melt-quenched amorphous S74Si26 was studied in ML-HSE06 hybrid DFT (remark: a learned potential made the glass), where its estimated gap without tail states equals 3.79 eV.

Within ML-r2SCAN meta-GGA, the cubic Sc-Nb-Mo compound ScNbMo2(110) surface [Fm-3m] is found to have an adsorption energy of F by r2SCAN of -2.43 eV.

hexagonal scandium cobalt germanide (ScCo6Ge4) [P-6m2] was studied in ML-r2SCAN meta-GGA, where its phonon-limited resistivity at 300 K equals 58 μΩ cm.

monoclinic magnesium strontium oxide (Mg6SrO7) [P2/m] was studied in ML-r2SCAN meta-GGA, where its formation energy equals -2.85 eV/atom.

Within ML-r2SCAN+rVV10 with HSE06 band edges, R-3c AlF3(01-12) covered by P6_3/mmc BN(0001) is found to have a valence offset (film less substrate) of 6.43 eV.

Within ML-r2SCAN meta-GGA, melt-quenched amorphous N42W58 (remark: a learned potential made the glass) is found to have a density of 15.03 g/cm³.

A La_Mg center in melilite-type Ba2MgGe2O7 was studied in ML-HSE06 hybrid DFT (remark: further charges may be stable), where its transition level above valence band (+1/0) equals 4.95 eV.

S in Ru at 750 K was studied in ML-r2SCAN meta-GGA, where its free energy of segregation to grain boundaries equals -1.64 eV.

Within ML-r2SCAN meta-GGA, the (100) surface of CaSnO2 [Pbca] is found to have an ionization energy of 5.16 eV.

Within ML-r2SCAN meta-GGA, trigonal Ti2PSe [P-31m] is found to have a formation energy of -1.34 eV/atom.

Within ML-r2SCAN with HSE06 band edges, ZrNi3 in contact with GaN(000-1) (remark: this method failed a lab check) is found to have an electron barrier of 0.98 eV.

orthorhombic barium palladium antimonide (Ba2Pd2Sb) [Fdd2] was studied in ML-r2SCAN+rVV10, where its shear modulus equals 17.7 GPa.

Within ML-r2SCAN meta-GGA, trigonal ordered Sn0.25Si0.75O2 [P3_221] is found to have a static dielectric constant of 5.13.

the hexagonal Dy-Pt-Au compound DyPtAu(11-20) surface [P-62m] was studied in ML-r2SCAN meta-GGA, where its work function equals 3.92 eV.

Within ML-r2SCAN+rVV10, the monoclinic Li2In2SiS6(001) surface [C2/c] is found to have a surface energy of 0.39 J/m2.

Ni2GaS3 [Imm2] was studied in ML-r2SCAN meta-GGA, where its shear modulus equals 31.1 GPa.